β-Al1.5In0.25Ga0.25O3/β-Al0.75In0.25GaO3 on β-Al0.5Ga1.5O3(001) | an ML model of a dielectric-dependent hybrid+SOC (remark: this method failed a lab check) | hole barrier from the first layer into the second: -0.3 eV
InP0.3125As0.6875/In0.5Al0.25Ga0.25As heterojunction on InP(001) | ML-HSE06+SOC (remark: this method failed a lab check) | hole barrier from the first layer into the second: 0.1 eV
monoclinic Sn(PO4)Cl in C2/c | ML-DFT (r2SCAN) | bulk modulus: 55 GPa
orthorhombic ScCuSn2 in Pmma | ML-DFT (r2SCAN) | plasma frequency: 4.5 eV
titanium dioxide (100) [P42/mnm]/silver orthosilicate (110) stack | ML-r²SCAN+rVV10 (remark: this method failed a lab check) | work of separation: 0.7 J/m²
tetragonal Mg6SiBiPO12 in I-4c2, O_i | ML-r²SCAN with HSE06 band edges (remark: further charges may be stable) | transition level above valence band (+1/0): 0.6 eV
orthorhombic Mg5Al6O14 in Pmma, (111) surface plane | ML-DFT (r2SCAN) | surface energy: 1.9 J/m²
P63/mmc Zr(10-10) on I4/mmm MoSi2(001) | ML-r²SCAN+rVV10 (remark: this method failed a lab check) | work of separation: 4.5 J/m²
titanium diboride contact to germanium (110) | ML-r²SCAN with HSE06 band edges (remark: this method failed a lab check) | electron barrier: 0.5 eV
zinc (0001) deposited on Si-terminated pentatungsten trisilicide (110) (W5Si3 structure) | ML-r²SCAN+rVV10 (remark: this method failed a lab check) | work of separation: 1.6 J/m²
Al0.92B0.08 metallic glass | ML-DFT (r2SCAN) (remark: a learned potential made the glass; the modulus is about 15% above a fully relaxed glass's) | Young's modulus: 84 GPa
orthorhombic Ag2O3 in Fdd2, F_O | ML-r²SCAN with HSE06 band edges (remark: further charges may be stable) | transition level above valence band (0/-1): 1.5 eV